compound & method & remark & electron barrier [eV] \\
\hline
amorphous Al2Si2O7 on In2AsP & ML-r2SCAN with hybrid band edges & a learned potential made the glass; this method failed a lab check & 4.3 \\
GaN covered by amorphous Ge$_{0.9}$Ta$_{0.1}$O$_{1.49}$N$_{0.37}$ & ML-r2SCAN with hybrid band edges & a learned potential made the glass; this method failed a lab check & 0.9 \\